## RaPd2Se4(001) slab (space group P21/m, No. 11)
ML-BEEF-vdW, on RPBE's structures results
adsorption energy ΔE_O calculated with the BEEF-vdW functional: 1.41 eV

## Ca3Tc8As12Pd3(100) slab (space group Cm, No. 8)
ML-RPBE results
energy of nitrogen adsorption with the revised Perdew–Burke–Ernzerhof (RPBE) functional: 0.62 eV

## rubidium niobate (RbNbO3) (space group Pnma, No. 62), (101)-oriented surface
ML-RPBE results
energy of hydrogen adsorption with the revised Perdew–Burke–Ernzerhof (RPBE) functional: 0.57 eV

## Mg8Au6Ga(2-1-13) slab (space group R-3, No. 148)
ML-r2SCAN results
adsorption energy E_ads of H at the r2SCAN level: -0.17 eV

## MgFe10Pt7(201) slab (space group C2/m, No. 12)
ML-BEEF-vdW, on RPBE's structures results
E_ads of CO (BEEF-vdW): -1.31 eV

## Y2Sb (space group P42/mnm), (110) surface
ML-RPBE results
RPBE adsorption energy of CO: -2.27 eV

## Ta3Co(221) slab (space group Pm-3n, No. 223)
ML-RPBE results
RPBE adsorption energy of CO: -2.46 eV

## Y2IrPtC(111) slab (space group P4/mmm, No. 123)
an ML model of the study of adsorption in HSE06+D4 (starting from r2SCAN's structures) results
HSE06+D4 adsorption energy of hydrogen: -0.99 eV